Surrogate-model predictions

Formula, Space group, System, Method, Remark, Result
3C-SiC, F-43m, S on C's site next to interstitial N, ML-predicted DFT-HSE06, -, binding energy (positive if they attract) (Fermi level at the conduction band's bottom) 1.04 eV
HfO2, Pca21, interstitial Co next to interstitial H, estimated DFT-HSE06, shallow levels aren't counted, transition level above valence band (+3/+2) 2.57 eV